Values estimated by a neural network for known or invented materials:

- Fe(110) on a zircon-structured YPO$_4$(100) substrate: ML-r²SCAN+rVV10 (remark: this method failed a lab check) work of separation 1.00 J/m²
- Ba6FeIr2O12 in C2/m, (100) surface: ML-r²SCAN work function 2.05 eV
- VMoF$_6$ in R$\bar{3}$, no. 148: ML-r²SCAN+U and HSE06 static dielectric constant 5.45
- GaAs$_{0.3125}$Sb$_{0.6875}$/In$_{0.375}$Ga$_{0.625}$As heterojunction (substrate: InP(001)): ML-HSE06 + SOC (remark: this method failed a lab check) electron barrier from the first layer into the second -0.55 eV
- Na$_4$Zn$_3$Se$_5$(001) in Pnma, no. 62: ML-r²SCAN ionization potential 4.14 eV
- Sn$_4$As$_3$ in I$\bar{4}$3d, no. 220: ML-r²SCAN formation energy 0.01 eV per atom
- U$_3$N$_5$(11$\bar{2}$0) in P6$_3$/mmc, no. 194: ML-r²SCAN surface energy 1.44 J/m²
- In$_{0.375}$Ga$_{0.625}$As/GaAs$_{0.9375}$Sb$_{0.0625}$ heterojunction (substrate: GaAs(001)): ML-HSE06 + SOC (remark: this method failed a lab check) hole barrier from the first layer into the second 0.04 eV
- Y$_2$ScTi$_{14}$In$_{19}$ in F$\bar{4}$3m, no. 216: ML-r²SCAN formation energy -0.31 eV per atom
- GaSb/In$_{0.375}$Al$_{0.625}$As$_{0.8125}$P$_{0.1875}$ heterojunction (substrate: GaAs(001)): ML-HSE06 + SOC (remark: this method failed a lab check) hole barrier from the first layer into the second 1.45 eV
- melt-quenched amorphous Ga$_{0.57}$Nb$_{0.43}$O$_{1.93}$: ML-r²SCAN (remark: a learned potential made the glass) static dielectric constant 14.4
- LaZn$_4$ contact to Si(001), with Sc segregated at the interface: ML-r²SCAN interface energy 0.24 J/m²